{"formula": "Ca3Hf7Zr6In2N5", "sg": "F-43m", "xc": "ML-r2SCAN meta-GGA", "plasma energy [eV]": 1.84}